YScO3–BaTiO3 heterointerface, pseudomorphic on GdScO3(001)
functional: an ML model of a dielectric-dependent hybrid + SOC
remark: this method failed a lab check
electron barrier from the first layer into the second: -3.2 eV

monoclinic InLiN2Sr (P21/c, No. 14)
functional: ML-HSE06 hybrid DFT
estimated band gap: 2.0 eV

Ni(NH3)4(NO2)2 (C2/m)
functional: ML-HSE06 hybrid DFT
estimated band gap: 3.9 eV

trigonal CdHoLiP2 (P3m1, No. 156), 300 K
functional: ML-r2SCAN meta-GGA
isotopically pure lattice thermal conductivity: 4 W/(m K)

trigonal Ga4In10Se21 (P31c, No. 159)
functional: ML-r2SCAN meta-GGA
electronic permittivity by r2SCAN: 7.4

hexagonal Th (thorium) (P63/mmc, No. 194)
functional: ML-DFT (PBEsol)
shear modulus: 32 GPa

Cr5Si3 (I4/mcm), (211) surface
functional: ML-r2SCAN meta-GGA
surface energy: 1.9 J/m²

amorphous 35Al2O3·60.1TiO2·4.9Y2O3
functional: ML-r²SCAN+rVV10
remark: a learned potential made the glass
density: 3.7 g/cm³

orthorhombic InN5Si3 (Imm2, No. 44), Nb on the Si site (Nb(Si))
functional: ML-r²SCAN with HSE06 band edges
remark: further charges may be stable
transition level above valence band (+1/0): 2.7 eV

In0.625Al0.1875Ga0.1875As–In0.625Ga0.375As heterointerface, pseudomorphic on InP(001)
functional: ML-HSE06 + SOC
remark: this method failed a lab check
electron barrier from the first layer into the second: -0.2 eV

triclinic AsCd3PSe10Zn3 (P-1, No. 2)
functional: ML-DD-RSH-CAM with spin-orbit coupling
estimated band gap: 2.4 eV

monoclinic AlTe4Ti2 (C2/m, No. 12)
functional: ML-r2SCAN meta-GGA
plasma frequency: 1.6 eV

(110)-oriented monoclinic Ag2AuFrS2 surface (C2/m, No. 12), from the bulk band edges
functional: ML-r²SCAN+rVV10
ionization potential: 4.4 eV

orthorhombic Br6GeRb2 (P21212, No. 18)
functional: ML-r²SCAN+rVV10
shear modulus: 6 GPa

(111)-oriented orthorhombic B2HoZn2 surface (Fddd, No. 70)
functional: ML-RPBE
adsorption energy of CO by RPBE: -1.2 eV

V5Fe2Co3Sb5 (Pnma), (103) surface
functional: ML-r2SCAN meta-GGA
work function: 4.3 eV